A dilute B substitutional (B_P) in hexagonal elemental phosphorus in P63/mmc, #194 was studied in ML-r²SCAN+rVV10, where its heat of solution with respect to the pure elemental solute equals 0.98 eV.
Within ML-DFT-r2SCAN, Y2Zn3Ga4Ge in P3m1 is found to have a plasma energy ħω_p of 3.56 eV.
tetragonal Ba2GaPt3Sn4 in P-4m2, #115 was studied in ML-DFT-r2SCAN, where its plasma energy ħω_p equals 4.34 eV.
Within ML-DFT-r2SCAN, a (111) slab of tetragonal PtSn2 in P4/mbm, #127 is found to have an E_vac − EF of 4.34 eV.
Within ML-DFT-r2SCAN, cubic As3FeGa46La12Mn in Fm-3m, #225 is found to have a modulus of rigidity of 39.1 GPa.
A neutral vacant Rb site (Va_Rb) in monoclinic AuRbS3 in C2/c, #15 (Rb-rich chemical potentials) was studied in ML-r²SCAN+rVV10, where its energy of formation equals 4.08 eV.
an In0.125Al0.25Ga0.625As/GaP heterostructure, pseudomorphic on AlAs0.0625P0.9375(001) was studied in ML-HSE06+SOC (remark: this method failed a lab check), where its Ec(second layer) - Ec(first layer) equals 0.04 eV.
Within ML-DFT-r2SCAN, monoclinic O3SbY3 in C2/m, #12 (remark: without LO-TO splitting) is found to have a highest optical phonon frequency at Γ of 547 cm^-1.